ML-HSE predicts that the (112) surface of GaGeAs2 (space group Cm) (from the bulk band edges) has an ionization energy of 5.1 eV. ML-HSE06 on a learned potential's paths predicts that scandium diffusion via vacancies in SnAlScO4 (space group P31c, trigonal) (ion charge: 3, path: the easiest) has a migration barrier of 2.0 eV. ML-r²SCAN+rVV10 with HSE06 band edges predicts that an α2-Ti3Al (0001)/cubic TiCoSb (110) stack (remark: this method failed a lab check) has an electron barrier of 0.5 eV. ML-r²SCAN+U+rVV10 gives Cs2NiO6 (space group C2/m, monoclinic) a mean electron mass of 9 m_e. ML-r²SCAN+rVV10 with HSE06 band edges predicts that cubic BaSnO3 (110) on top of orthorhombic InI (010) has a valence offset (film less substrate) of -2.8 eV. ML-HSE gives the (320) surface of Rb2Li2ZrO4 (space group Aea2) (from the bulk band edges) an ionization energy of 5.0 eV. ML-HSE predicts that PtLa4Te2S (space group P2/m, monoclinic) has an estimated band gap of 0.0 eV. ML-r²SCAN predicts that MgZrFeGe2 (space group C2/m) has a shear modulus of 57 GPa. ML-r²SCAN predicts that amorphous Mn–Al–B (69 at.% Mn, 19 at.% Al and 12 at.% B) (remark: a learned potential made the glass) has a density of 5.2 g/cm³. ML-r²SCAN gives Ga3Ir2 (space group P-3m1, trigonal) a phonon-limited resistivity at 300 K of 22 μΩ cm. ML-r²SCAN and r²SCAN+rVV10 gives AlInLi2Se4 (space group I-4, tetragonal) an electronic permittivity of 5.0. ML-r²SCAN with HSE06 band edges predicts that Se vacancy in Mg4CdSe5 (space group P3m1) (in the growth that favours it most) (remark: further charges may be stable) has a formation energy with Fermi level in mid gap of 1.5 eV. ML-HSE predicts that Bi2V4Ba3O16 (11-20) (space group P63, hexagonal) (from the bulk band edges) has an ionization energy of 7.0 eV. ML-r²SCAN gives AuCu12Pt3 (space group P4/mmm, tetragonal) an energy of formation of -0.1 eV/atom. ML-r²SCAN with HSE06 band edges predicts that Au3In on GaSb(110) (remark: this method failed a lab check) has an electron barrier of 0.5 eV. ML-r²SCAN+U predicts that BaFe4O10 (space group Cm) has an estimated band gap of 0.4 eV. ML-r²SCAN gives LaPdTe3 (0001) (space group R-3m, rhombohedral) an adsorption energy of OOH by r2SCAN of 4.4 eV. ML-r²SCAN predicts that WLaN3 (211) (space group P4mm, tetragonal) has a surface energy of 1.4 J/m2. ML-r²SCAN with HSE06's shift gives amorphous tin aluminum germanium oxide (Al/(Sn+Al+Ge) = 0.1, Ge/(Sn+Al+Ge) = 0.1) (remark: a learned potential made the glass; this method failed a lab check) an estimated Tauc gap of 2.4 eV. ML-r²SCAN with HSE06 band edges gives a chlorine atom occupying an oxygen lattice site in NbLiO2 (space group P63/mmc, hexagonal) (remark: further charges may be stable) a transition level above valence band (0/-1) of 2.0 eV. ML-r²SCAN gives the molybdenum–iron anti-site defect pair in Fe5MnMo2B2 (space group P4/mbm, tetragonal) (charge: 0) an energy to exchange two nearby atoms of 0.6 eV. ML-r²SCAN with HSE06 band edges gives Li on Zn's site in ZnF2 (space group P42/mnm) (in the growth that favours it most) (remark: further charges may be stable) a formation energy with Fermi level in mid gap of -0.4 eV. ML-r²SCAN gives the dilute limit of Ti doping in face-centered cubic Al a heat of solution from its element of -1.2 eV. ML-HSE06 + spin-orbit coupling gives In0.5Ga0.5As/In0.9375Ga0.0625As0.125P0.875 on a (001) InP substrate (remark: this method failed a lab check) an electron barrier from the first layer into the second of 0.2 eV. ML-r²SCAN+rVV10 gives Bi (0001) on SrO (001) (remark: this method failed a lab check) a work of separation of 0.4 J/m². ML-r²SCAN predicts that ScAl3Cu2O8 (space group Fd-3m) has an estimated band gap of 0.2 eV. ML-r²SCAN predicts that Bi4Ti8SbC5 (space group R-3m, rhombohedral) has a shear modulus of 38 GPa. ML-r²SCAN predicts that Pt3Pd2Cu3Zn6 (space group I4/mmm, tetragonal) has an energy of formation of -0.4 eV/atom. ML-r²SCAN predicts that amorphous SiO2/HfO2 with an oxide layer of 75% Sc and 25% Cs (remark: a learned potential made the glass; this method failed a lab check; the HfO2 is largely crystalline) has a threshold shift of -0.63 V. ML-r²SCAN predicts that the dilute limit of Ir doping in face-centered cubic Pd has a heat of solution from its element of 0.5 eV. ML-r²SCAN predicts that VPt3 on an InP (110) substrate has an interface energy of 0.4 J/m². ML-r²SCAN+rVV10 gives LaScNbVSe8 (space group P1) a mean electron mass of 2.1 m_e.